{"compound": "LaPd2PtSi", "space_group": "P4mm, No. 99", "method": "ML-r2SCAN", "bulk modulus B [GPa]": 137}
{"compound": "(011) Au7Cu5Y surface", "space_group": "Imm2, No. 44", "method": "ML-r2SCAN", "H2O adsorption energy (r2SCAN) [eV]": -0.86}
{"compound": "Hg3In6P5S4", "space_group": "Immm, No. 71", "method": "ML-r²SCAN+rVV10", "estimated E_g [eV]": 0.00}
{"compound": "IrMn3Ni6PdSc14", "space_group": "P63/mmc, No. 194", "method": "ML-HSE06", "estimated E_g [eV]": 0.00}
{"compound": "BrHfTe6", "space_group": "P4/mmm, No. 123", "method": "ML-r2SCAN", "Drude plasma energy ħΩ_p [eV]": 4.41}
{"compound": "AlMg3Mo4Ta12V4", "space_group": "R3m, No. 160", "method": "ML-r2SCAN", "Drude plasma energy ħΩ_p [eV]": 2.44}
{"compound": "BeSiZr", "space_group": "P63/mmc, No. 194", "method": "ML-r²SCAN, quasi-harmonic to first order", "mean linear thermal expansion coefficient at room temperature from r2SCAN [10⁻⁶/K]": 7.1}
{"compound": "Hf5ZrNb9Rh", "space_group": "R-3", "method": "ML-r2SCAN", "bulk modulus B [GPa]": 144}
{"compound": "RhAl4", "space_group": "Ccce", "method": "ML-r2SCAN", "average linear thermal expansion coefficient at room temperature [10⁻⁶/K]": 10.9}
{"compound": "Ba2AgGaN", "space_group": "P21/m", "method": "ML-r²SCAN+rVV10", "ΔE_f [eV atom⁻¹]": -0.50}
{"compound": "cubic ytterbium digermanate", "method": "ML-HSE06", "estimated E_g [eV]": 4.31}
{"compound": "amorphous Si–B (56 at.% Si and 44 at.% B, 2.428 g/cm3)", "method": "ML-r²SCAN+rVV10", "remark": "a learned potential made the glass", "energy of formation from the elements [eV atom⁻¹]": 0.31}
{"compound": "(001) NNb2Sc surface", "space_group": "P4/nmm, No. 129", "method": "ML-r2SCAN", "OH adsorption energy (r2SCAN) [eV]": -1.34}
{"compound": "amorphous Ge0.35Si0.3Se0.35", "method": "ML-r²SCAN+D3", "remark": "a learned potential made the glass", "form. energy [eV atom⁻¹]": -0.11}
{"compound": "(010) CuN3S8 surface", "space_group": "P-1, No. 2", "system": "from the bulk band edges", "method": "ML-r2SCAN", "VBM depth below vacuum [eV]": 5.73}
{"compound": "Ni5Si", "space_group": "Cmmm", "system": "(110) surface", "method": "ML-r2SCAN", "E_vac − E_F [eV]": 4.62}
{"compound": "AlAs0.5625P0.4375/In0.5625Al0.125Ga0.3125P on GaAs0.75Sb0.25(001)", "method": "ML-HSE06 with spin–orbit coupling", "remark": "this method failed a lab check", "ΔE_v (AlAs0.5625P0.4375 relative to In0.5625Al0.125Ga0.3125P) [eV]": -0.12}
{"compound": "AuRh2S4", "space_group": "Cmmm, No. 65", "method": "ML-HSE06", "estimated E_g [eV]": 0.00}
{"compound": "Al(110)/ML phosphorene contact", "method": "ML-r²SCAN+rVV10 with HSE06 band edges", "remark": "this method failed a lab check", "n-type barrier height [eV]": 0.38}
{"compound": "amorphous LaBaSiTaOxNy (La:Ba:Si:Ta = 37:34:16:13, O:N = 78:22)", "method": "ML-r²SCAN+rVV10", "remark": "a learned potential made the glass", "energy of formation from the elements [eV atom⁻¹]": -2.94}
{"compound": "PdRe on amorphous SiO2", "method": "ML-r2SCAN", "remark": "a learned potential made the glass; this method failed a lab check", "WF_eff [eV]": 4.39}
{"compound": "CaCl8Cs3K3", "space_group": "R-3m, No. 166", "method": "ML-r²SCAN+rVV10", "electron band mass [m_0]": 0.49}
{"compound": "amorphous Ag0.22Si0.1Sb0.28S0.4", "method": "ML-r²SCAN+rVV10", "remark": "a learned potential made the glass", "Young modulus [GPa]": 31.5}
{"compound": "bcc molybdenum", "system": "dilute Cu impurity", "method": "ML-r2SCAN", "solution energy E_sol (elemental solute reference) [eV]": 1.12}